Surrogate-model predictions

| crystal | theory | remark | work of separation [J/m²] |
|---|---|---|---|
| SiTe₂(0001) [P-3m1]/LaVO₄(010) [P2₁/c] interface | ML-predicted r²SCAN+rVV10 | this method failed a lab check: work of separation | 0.24 |
| TaIr₃(100) [Pm-3m]/W(110) [Im-3m] interface | ML-predicted r²SCAN+rVV10 | - | 6.28 |